compound  symmetry  method  result
Sc4GeTaSe2  P2/m  ML-r2SCAN+rVV10  interband ε2 (0.5 eV) 28.9
Na6BaCl8 (sodium barium chloride)  Fm-3m  ML-HSE06  predicted band gap with spin-orbit coupling 6.48 eV